glassy Ti0.72Ca0.28O1.498N0.148 | ML-r²SCAN with HSE06's shift (remark: a learned potential made the glass; this method failed a lab check) | estimated Tauc gap 3.9 eV
As5Ba8I in I-4 | ML-r²SCAN+rVV10 | electron band mass 0.6 m0
4H-SiC(0001)/Mo3Si interface | ML-r²SCAN with HSE06 band edges (remark: this method failed a lab check) | Schottky barrier Φn 1.2 eV
1L-ZrSe3/Pt(100) interface | ML-r²SCAN+rVV10 | unrelaxed interfacial cleavage energy 2.2 J/m^2
Lu2Ta3Ge4 in Pmmm | ML-DFT (r2SCAN) | formation enthalpy -0.6 eV per atom
BaTe(100) [Fm-3m] on top of K3Bi(10-10) [P6_3/mmc], coincidence cell 2 | ML-r²SCAN+rVV10 with HSE06 band edges | ΔEv (BaTe relative to K3Bi) -1.5 eV
V(110) bonded to Li2CO3(001) | ML-r²SCAN+rVV10 (remark: this method failed a lab check) | interface separation energy 0.7 J/m^2
ordered Sr0.5Ca0.5AgBi in P2_1/m | ML-r²SCAN+rVV10 | free-carrier plasma frequency 0.8 eV
SrWO4(101) [I4_1/a] covered by AlAs(110) [F-43m] | ML-r²SCAN+rVV10 (remark: this method failed a lab check) | work of separation per unit area 0.6 J/m^2
KHo(SO4)2·H2O in P21/c, Zr on Ho's site | ML-hybrid DFT (HSE06) (remark: further charges may be stable; 4f levels left out) | (+1/0) level relative to the valence band maximum 5.2 eV
yttrium in P6_3/mmc, Mo in dilute solid solution | ML-DFT (r2SCAN) | solution energy relative to the elemental solute 1.5 eV
dolomite-type B2MgO6Sn, Ge_B | ML-DD-RSH-CAM (remark: further charges may be stable) | (0/−1) level relative to the valence band maximum 6.4 eV
B4F8O5Sb2 in P1 | ML-r²SCAN+rVV10 | estimated bandgap 5.4 eV
AsCa2KS4Sc2(10-1) in C2/m | ML-r²SCAN+rVV10 | surface energy 0.6 J/m^2
a-SiO2/a-HfO2 (oxide layer: 50% Ge + 50% Y) | ML-DFT (r2SCAN) (remark: a learned potential made the glass; this method failed a lab check; the HfO2 is largely crystalline) | ΔVT -0.19 V
Ru2SiY in P4/mmm | ML-DFT (r2SCAN) | free-carrier plasma frequency 5.4 eV
Si(110)/Zr3Ga2 interface, with Ga segregation | ML-r²SCAN with HSE06 band edges (remark: this method failed a lab check) | Schottky barrier Φn 0.4 eV
O28TcThV3Y11 in P1 | ML-DFT (r2SCAN) | shear modulus of elasticity 67 GPa
InAs0.0625P0.9375/In0.625Al0.375As0.75Sb0.25 on GaAs0.3125Sb0.6875(001) | ML-HSE06+SOC (remark: this method failed a lab check) | ΔEc (In0.625Al0.375As0.75Sb0.25 relative to InAs0.0625P0.9375) 0.1 eV
AlLa3NiSe7 in P6_3 | ML-r²SCAN and HSE06 | optical permittivity ε_opt 6.9
Cu3NiTe4Ti in P-43m, H_i | an ML model of the study of a defect (r²SCAN, against HSE06's band edges) (remark: further charges may be stable) | ΔHf of the defect at EF = E_VBM + Eg/2 in its most favorable growth limit 1.6 eV
Sr3VPtO6 in R-3c | ML-hybrid DFT (HSE06) | mh* 4 m0
melt-quenched amorphous Fe87B9Mo4 | ML-DFT (r2SCAN) (remark: a learned potential made the glass) | per-atom formation energy 0.1 eV per atom
Nb2NiRuSn2 in I-42d, Al on Sn's site | ML-DD-RSH-CAM (remark: further charges may be stable) | (0/−1) level relative to the valence band maximum 0.0 eV
Ga3S6Sb in P2_1/m, (Ga_Sb + Sb_Ga) defect complex, charge: 0 | ML-r²SCAN+rVV10 | site-exchange energy for two neighboring atoms 1.5 eV
NaBaAsSe3 in P-3 | ML-DFT (r2SCAN) | electron band mass 1.0 m0
Ca2CrO3(AsO4) in Cm | ML-r²SCAN+U | mh* 7 m0
Cd2Sn2As3P in C2, (101) surface | ML-DFT (r2SCAN) | ionisation energy 5.2 eV
CaNi2As2 in I4/mmm, (001) surface | ML-RPBE | RPBE adsorption energy of CH3 0.9 eV
yttrium monoaluminate(11-20) in P6_3cm, from the bulk band edges | ML-DFT (r2SCAN) | ionisation energy 6.0 eV
MgNb2O6(100) [Pbcn] on top of ZnCO3(10-14) [R-3c] | ML-r²SCAN+rVV10 with HSE06 band edges | ΔEv (MgNb2O6 relative to ZnCO3) 0.5 eV
C14H17As5O in P-1 | ML-r²SCAN+rVV10 | formation enthalpy 0.0 eV per atom